# Predictions of a model fitted to DFT for possibly hypothetical materials

formula, functional, remark, elastic modulus (E) [GPa]
glassy La2O3-HfO2-Y2O3 (molar ratio 32.2:60.1:7.7), ML-r²SCAN+rVV10, a learned potential made the glass, 104
glassy Se54Ga34Sn12, ML-r²SCAN+rVV10, a learned potential made the glass, 36.2